Surrogate-model predictions

Formula	Method	Work of separation W_sep [J m⁻²]
Pm-3m LaMg(110) on Pm-3m VIr3(100)	ML-estimated r²SCAN+rVV10	3.9